Rough figures, taken from calculations and perturbed at random

When Al on Hf's site next to N on O's site in Hf0.5Zr0.5O2 in hafnia's polar orthorhombic form, with Hf and Zr in alternate (001) planes is calculated with approximate HSE06 (remark: Al_Hf–N_O(+4) has rearranged away from the named sites; the host may rearrange around N_O(+5); N_O(+5) may not be converged), the binding energy of the pair in charge state +4 is 2.91 eV.
We ran approximate HSE06 on the N_O substitutional defect and the Y_Hf substitutional defect side by side in o-HfO2 [Pca21] and found that its transition level above valence band (+1/0) is 1.88 eV.
When migration of the vanadium interstitial in 3C-SiC (charge state +2, unpaired electrons: 3) is calculated with approximate r2SCAN (remark: If the spin changes on the way, to 1 unpaired electrons, the barrier in r2SCAN could be as low as 2.49 eV; If the spin changes on the way, to 1 unpaired electrons, the barrier in HSE06 could be as low as 2.58 eV), the migration barrier (in all three dimensions) is 2.74 eV.